ML estimates for possibly hypothetical materials:

amorphous HfSiO4/crystalline W3YN4 interface, interfacial oxygen 2 nm⁻² by ML-r2SCAN (remark: a learned potential made the glass) => ideal work of separation with unrelaxed surfaces 1.97 J/m2
solid solution of technetium in molybdenum at a temperature of 550 K by ML-r2SCAN => Gibbs free energy of grain boundary segregation -0.39 eV
Fe4PdAg [F-43m] by ML-r2SCAN => formation energy 0.13 eV per atom
Mg3Ti2Ni3Os [Pm] by ML-r2SCAN => formation energy -0.24 eV per atom